Estimates, from a fitted model

# ML-estimated band gap [electron volts]; ML-estimated enthalpy of formation [eV/atom]; ML-estimated Debye temperature [kelvin]; ML-estimated thermal conductivity [W/m·K]
FeP7Se15S3: 1.92 -0.18 160 2.0
Al2SnTe3: 1.27 -0.49 180 1.6
Ba(HS)2: 3.98 -1.1 200 2.3
MgNbBi2PO9: 3.32 -2.3 370 1.3
SrAg1.88Na0.12SnS4 (#23): 1.68 -0.9 200 0.60
InMo3Ru3Pb3O21: 1.55 -1.5 280 1.7
BaSiS3: 4.06 -1.7 240 1.0
HfCs6TaS8: 2.75 -1.6 140 0.53
Al1.2Bi0.8Se3: 1.34 -0.74 190 0.79
Cs6Na2Tm2HgBr16: 3.96 -2.0 130 0.33
MnMoN2: 0.99 -0.59 550 22
Na0.8Ag0.2AsSe2: 1.77 -0.50 190 0.65
Rb2ZnSiTe4 (I-42m): 1.82 -0.75 150 0.73
ZnAl0.2Ga1.8O4: 4.70 -2.3 570 9
Cs3Bi1.2In0.8Br9: 2.56 -1.4 120 0.22
AuSn5Te8: 0.39 -0.22 160 0.62
Ag6Mo9.6Y0.4O33: 2.88 -1.7 270 1.5
Nd4Si2GePb2Se14: 1.68 -1.3 200 0.52
DyAlTeCl4: 3.49 -2.0 170 0.8
Ba2Cu10Sb4Se13: 1.11 -0.51 210 0.55
Si(SeO3)2: 5.75 -1.6 390 4.8
CaNb2P2O11: 3.51 -2.9 510 2.3
Rb0.7Cs0.3SbSe2: 1.62 -0.74 140 0.63
CrSeBr (#59): 1.34 -0.9 210 4.2